Estimated by a model fitted to DFT

monoclinic ZrO2 in P21/c, Sc on Zr's site next to W on Zr's site | ML-estimated HSE06 | complex binding energy for neutral defects (positive = bound): 3.23 eV
rhombohedral perovskite LaAlO3, Nb_La-Ca_La | ML-estimated HSE06 | complex binding energy for EF at the CBM (positive = bound): -0.05 eV